| Formula | Symmetry | Case | Functional | Remark | Result |
|---|---|---|---|---|---|
| ZnGa2SeS3 | #1 | at 300 K | ML-r2SCAN+rVV10 | - | lattice thermal conductivity of a polycrystal with 100 nm grains 5.3 W/(m K) |
| LaTi2NbN4 | #10 | - | ML-r2SCAN meta-GGA | - | absorptance averaged over the solar spectrum in the opaque limit 37.5 % |
| ordered Cd0.5Zn0.5O | #115 | Vac_Cd center | ML-HSE06 hybrid DFT | further charges may be stable | trap depth E_c − E_t (0/-1) 0.66 eV |
| Th3P | Pm-3n | - | ML-r2SCAN meta-GGA | - | volume per atom 26.9 Å^3/atom |
| Al2S3 | #9 | (010) surface | ML-r2SCAN+rVV10 | - | estimated surface gap 2.99 eV |
| SrAgTaS4 | #11 | - | ML-r2SCAN+SOC | - | valence-band spin splitting 0.00 meV |
| PuZrPdS8 | #14 | - | ML-r2SCAN+rVV10 | - | ΔE(VB1–VB2) 0.020 eV |
| P63/mcm Ti5Si3(0001) on P-6m2 NbN(10-12) | - | - | ML-r2SCAN+rVV10 | - | contact potential difference (CPD) -0.64 eV |
| TaNi2FeC | #123 | - | ML-r2SCAN meta-GGA | - | absorptance averaged over the solar spectrum in the opaque limit 45.9 % |
| AgB(SO4)2 | C2/m | - | ML-HSE06 hybrid DFT | - | optical birefringence 0.040 |
| MgBe2Te3 | #9 | - | ML-r2SCAN+rVV10 and r2SCAN | - | highest shear-mode piezoelectric charge coefficient 1.99 pC/N |
| CuGa2O4 | #74 | - | ML-r2SCAN meta-GGA | - | dimensionless Fröhlich hole–phonon coupling constant 3.3 |
| Rh3Ag | #139 | - | ML-r2SCAN meta-GGA | - | ε_2 at 633 nm 31.1 |
| Ag8Au2Sn | #12 | - | ML-r2SCAN meta-GGA | - | density of states at the Fermi energy 0.260 per eV per atom |
| amorphous Te0.6Si0.4O2 | - | - | ML-r2SCAN with HSE06's shift | a learned potential made the glass; this method failed a lab check | n (λ = 633 nm) 1.917 |
| Ca2Ti4O9F2 | #12 | - | ML-r2SCAN shifted to the HSE06 gap | - | Abbe's number 26.1 |
| Mg2Al7InGa14 | #225 | - | ML-r2SCAN meta-GGA | - | Re ε_r at 633 nm wavelength -42.3 |
| Y2CdTe4 | #166 | - | ML-r2SCAN+rVV10 | - | conduction-band effective mass parallel to the ab plane 0.36 m_e |
| YPtAl2 | Cmcm | - | ML-r2SCAN meta-GGA | - | reflectivity at 633 nm 56.3 % |
| LiYNiF6 | #102 | - | ML-r2SCAN+U | - | Curie–Weiss θ 4 K |
| Ba6Sn3Te6S4O2 | #12 | - | ML-r2SCAN+rVV10 | - | estimated minimum direct band gap with spin-orbit coupling 1.25 eV |
| Si3Ge (112) [diamond structure (110)] on a monoclinic gallium oxide (100) substrate | - | - | ML-r2SCAN+rVV10 with HSE06 band edges | - | conduction band offset of Si3Ge with respect to Ga2O3 0.25 eV |
| amorphous Hf0.58Zr0.26La0.16O1.92 | - | - | ML-r2SCAN+rVV10 | a learned potential made the glass | average cation coordination 6.54 |
| Al7BN8 | #8 | Ag_i center | ML-r2SCAN, against HSE06's band edges | - | depth ΔE of the deepest defect level from the closer of E_c and E_v 1.28 eV |
| Cs4Cd3Cl10 | #139 | - | ML-r2SCAN+rVV10 shifted to the HSE06 gap | - | Δn(λ → ∞) 0.0026 |
| Hf12TaNi2Sb4As | #189 | - | ML-r2SCAN meta-GGA | - | interband imaginary permittivity ε″ at 1.5 eV 26.4 |
| CsScSe2 | #194 | - | ML-r2SCAN+rVV10 | - | magnetization M 0.000 Bohr magnetons per atom |
| MgAgAlF6 | P-31c | - | ML-r2SCAN meta-GGA | - | hole effective mass in the ab plane 9.6 m_e |
| Ag4TiTe4 | #121 | - | ML-r2SCAN+rVV10 and r2SCAN | - | hydrostatic d coefficient magnitude 0.00 pC/N |
| Ca3YTh4Ir4 | #13 | - | ML-r2SCAN+rVV10 | - | ρλ product along the best axis 25.7 ×10⁻¹⁶ Ω m² |
| In2SiS3 | #2 | - | ML-r2SCAN+rVV10 | - | second-order elastic constant C33 39 GPa |
| Hf2TaSe6 | #12 | - | ML-r2SCAN+rVV10 | - | second-order elastic constant C66 20.7 GPa |